Crystal, Symmetry, Functional, "O* adsorption energy ΔE_ads (hybrid DFT, HSE06+D4) [eV]"
PtP3Se6 (11-1), C2/m, an ML model of the study of adsorption in HSE06+D4 (starting from r2SCAN's structures), 1.04